| compound | space group | system | functional | remark | result |
|---|---|---|---|---|---|
| K3Al2Sb3Te6S3 | Pnnm, orthorhombic | - | ML-GW (G0W0 from r2SCAN) | - | predicted band gap 1.96 eV |
| β-Al0.25In0.25Ga1.5O3/β-Al0.75Ga1.25O3 on β-AlGaO3(010) | - | - | an ML model of a dielectric-dependent hybrid with spin–orbit coupling | this method failed a lab check | hole barrier from the first layer into the second 0.05 eV |
| Sr2ZnCrO6 (strontium zinc chromium oxide) | I4/m, tetragonal | Cl substituting for O | ML-HSE06 | further charges may be stable | transition level above valence band (+1/0) 1.32 eV |
| LaScO3/KTaO3 heterojunction grown on GdAlO3(001) | - | - | an ML model of a dielectric-dependent hybrid with spin–orbit coupling | this method failed a lab check | electron barrier from the first layer into the second -2.67 eV |
| MnNi3Al4 | Immm | - | ML-r2SCAN | - | plasma frequency 3.93 eV |
| SrSnF6 (strontium tin fluoride) | R-3, rhombohedral | F vacancy | ML-DD-RSH-CAM | further charges may be stable | transition level above valence band (+1/0) 8.77 eV |
| NaTaO3 (001)/Ta (110) interface | - | - | ML-r2SCAN+rVV10 with HSE06 band edges | - | electron barrier 0.04 eV |
| Ba2Zn3As2O2 | I4/mmm, tetragonal | (105) facet, from the bulk band edges | ML-HSE06 | - | ionization energy 3.71 eV |
| β-CuAlCl4 | - | - | ML-r2SCAN+rVV10 | - | bulk modulus 15.7 GPa |
| Y3AlSb4 | P4/mmm | - | ML-r2SCAN+rVV10 | - | energy of formation -0.93 eV/atom |
| CaYAuSe3 | Cmcm | - | ML-r2SCAN | - | mean electron mass 0.52 m_e |
| P63/mmc Zn(0001) on Fm-3m PbS(110) | - | - | ML-r2SCAN+rVV10 | this method failed a lab check | work of separation 0.63 J/m² |
| Mn2AlB2 (manganese aluminum boride) | Cmmm, orthorhombic | - | ML-r2SCAN, quasi-harmonic to first order | - | mean linear thermal expansion at 300 K by r2SCAN 11.3 10⁻⁶/K |
| In0.8125Ga0.1875Sb/Cd0.25Mg0.75Te on CdTe(001) | - | - | ML-HSE06 with spin–orbit coupling | this method failed a lab check | electron barrier from the first layer into the second 1.13 eV |
| Nd2CuIrS6 (neodymium copper iridium sulfide) | C2/m, monoclinic | - | ML-r2SCAN+U | 4f levels left out | predicted band gap 0.00 eV |
| Fe2Co3Si (iron cobalt silicide) | Cmmm, orthorhombic | (010) facet | ML-RPBE | - | adsorption energy of H by RPBE -0.47 eV |
| PbTiO3/BiAl0.25Sc0.75O3 on SrTiO3(001) | - | - | an ML model of a dielectric-dependent hybrid with spin–orbit coupling | this method failed a lab check | hole barrier from the first layer into the second 0.17 eV |
| tetragonal MnRh2Sb | - | (111) facet | ML-r2SCAN | - | work function 4.22 eV |
| BaV2WO6 (barium vanadium tungsten oxide) | P-62m, hexagonal | (10-10) facet, from the bulk band edges | ML-r2SCAN | - | ionization energy 3.41 eV |
| Ga2AsP (001) contacted by MgAg | - | - | ML-r2SCAN | - | interface energy 0.52 J/m² |
| FeCoRhSbAs4 | P21/c, monoclinic | neutral Fe vacancy, Fe-rich | ML-r2SCAN+rVV10 | - | defect formation energy 1.24 eV |
| CaMg2AsP | Pnma, orthorhombic | Ce substituting for Ca | ML-HSE06 | further charges may be stable | transition level above valence band (+1/0) 1.65 eV |
| Ca-Y-Cu-Pt compound Ca15Y2Cu7Pt23 | C222, orthorhombic | - | ML-r2SCAN | - | plasma frequency 3.32 eV |
| MnCd5Cl12 | C2/m | (023) surface | ML-r2SCAN+U+rVV10 | - | surface energy 0.31 J/m2 |